According to ML-r2SCAN, SrLa2O4 (P1) has a direction-averaged phonon thermal conductivity of the isotopically pure crystal at 300 K from the Boltzmann transport equation with r2SCAN of 2.31 W m-1 K-1.
At the ML-r2SCAN level, CsGa5Se8 (C2) (evaluated at temperature T = 300 K) shows an isotopically pure lattice thermal conductivity of 1.59 W m-1 K-1.
At the ML-r2SCAN level, Sr2Mg3Al10S20 (P-1) shows a direction-averaged phonon thermal conductivity of the isotopically pure crystal at 300 K from the Boltzmann transport equation with r2SCAN of 1.09 W m-1 K-1.
At the ML-r2SCAN+U level, Hg2GaO4 (P21/c) (at 300 K) shows an isotopically pure lattice thermal conductivity of 2.01 W m-1 K-1.